Pd5NbZr6 (103) in Immm, #71 by ML-DFT (PBEsol) -> E_vac − EF 3.86 eV
C2/c Cu6Sn5(100) on R-3m TlBiS2(01-12) by ML-r2SCAN+rVV10 with HSE06 band edges (remark: this method failed a lab check) -> n-type Schottky barrier -0.33 eV
C26H10F2N4S2 in P-1, #2 by ML-r2SCAN+rVV10 -> electron effective mass 3.6 m_e
amorphous Si37Al28Bi27P8 oxide by ML-r2SCAN+rVV10 (remark: a learned potential made the glass) -> dens. 4.41 g/cc